According to ML-r2SCAN with hybrid band edges, a-Hf0.8Ta0.2O1.28N0.55 on top of GaN (remark: a learned potential made the glass; this method failed a lab check) has an electron barrier of 0.9 eV.
According to ML-r2SCAN, a neutral O vacancy in Ba5Nb5O17 (space group Pnnm) (O-rich) has a formation energy of 5.7 eV.
At the ML-r2SCAN+rVV10 level, Al and Sb on each other's sites in AlIn3Sb4 (space group P63mc) (charge: 0) shows an energy to exchange two nearby atoms of 1.5 eV.
According to ML-r2SCAN+rVV10, the dilute limit of Ir doping in Nb (space group P63/mmc) has a heat of solution from its element of -1.5 eV.
At the ML-r2SCAN level, Sc8Nb9V4Ru6W3 (space group P6/m) shows a shear modulus of 58 GPa.
At the ML-r2SCAN+rVV10 level, RbLiHfI6 (space group P-31c) shows a formation energy of -1.3 eV/atom.
At the ML-r2SCAN with HSE06 band edges level, a film of TaMoN on 4H-SiC(000-1) (remark: this method failed a lab check) shows an electron barrier of 1.3 eV.
According to ML-r2SCAN+rVV10 with HSE06 band edges, a CaPtF6(01-12) [R-3]/Ta2O5(100) [C2/c] heterostructure has a valence offset (film less substrate) of -0.5 eV.
According to an ML model of a dielectric-dependent hybrid with spin–orbit coupling, the Ba0.5Pb0.5Zr0.5Sn0.5O3/BaTi0.75Sn0.25O3 interface (substrate: Sr0.5Pb0.5Zr0.5Hf0.5O3(001)) (remark: this method failed a lab check) has a hole barrier from the first layer into the second of 0.1 eV.
According to ML-r2SCAN+rVV10, the C2H16La4O18P2U2(01-1) surface (space group P-1) (from the bulk band edges) has an ionization energy of 5.5 eV.
According to ML-HSE06, Y_i in Sr3Y4O9 (space group R3) (remark: further charges may be stable) has a transition level above valence band (0/-1) of 5.1 eV.
According to ML-r2SCAN with HSE06 band edges, a film of VNi2Ga on Ge(100) (remark: this method failed a lab check) has an electron barrier of 0.5 eV.
According to ML-r2SCAN+rVV10, Sc4AgBiS8 (space group R3m) (calculated at 300 K) has an isotopically pure lattice thermal conductivity of 2.3 W/(m K).
At the ML-r2SCAN level, a film of Hf on BAs(110) shows an interface energy of -0.7 J/m².
At the ML-r2SCAN+D3 level, glassy Se33As31Te26Si10 (remark: a learned potential made the glass) shows an estimated gap without tail states of 1.4 eV.
At the ML-r2SCAN+rVV10 level, glassy SiO2-Al2O3-ZrO2 (molar ratio 68.2:15.6:16.2) (remark: a learned potential made the glass) shows a formation energy of -3.1 eV/atom.